the Ga0.4375In0.5625As/In0.375Al0.5625Ga0.0625As interface on a (001) InAs substrate was studied in ML-HSE06 + spin-orbit coupling (remark: this method failed a lab check), where its hole barrier from the first layer into the second equals 0.21 eV. Within an ML model of a learned potential, a-Si0.82Sc0.13Ta0.05O1.19N0.51 is found to have a density of 2.99 g/cm³. Interstitial H in CaSc2S4 in Pnma (in the growth that favours it most) was studied in ML-r²SCAN with HSE06 band edges (remark: further charges may be stable), where its formation energy with Fermi level in mid gap equals 1.38 eV. Within ML-DFT-r2SCAN, the a-SiO2/a-HfO2 interface with Li–Rb oxide interlayer (cation ratio 75:25) (remark: a learned potential made the glass; this method failed a lab check; the HfO2 is largely crystalline) is found to have a threshold shift of -1.323 V. monoclinic Al7Au4La3 in C2/m was studied in ML-DFT-r2SCAN, where its formation energy equals -0.69 eV/atom. orthorhombic Na2Te2Zn(010) in Ibam was studied in ML-DFT-r2SCAN, where its surface energy equals 0.20 J/m2. Within ML-r²SCAN+D3, a-Ga11As37Se52 (at.%) (remark: a learned potential made the glass) is found to have a formation energy of -0.15 eV/atom. Within ML-DFT-r2SCAN, a neutral O monovacancy (VO) in monoclinic CeNa5O5 in C2/m (in the oxygen-rich limit) is found to have a formation energy of 1.28 eV. Cs4PaTlSe8S4 in P2/m was studied in ML-r²SCAN+rVV10 and HSE06, where its static dielectric constant equals 8.5. orthorhombic As2AuSm in Cmce was studied in ML-DFT-r2SCAN, where its shear modulus equals 40.6 GPa. cubic As3Yb4 was studied in ML-DFT-PBEsol, where its shear modulus equals 39.6 GPa. a VIr3/silicon(111) Schottky contact was studied in ML-r²SCAN with HSE06 band edges (remark: this method failed a lab check), where its electron barrier equals 0.72 eV.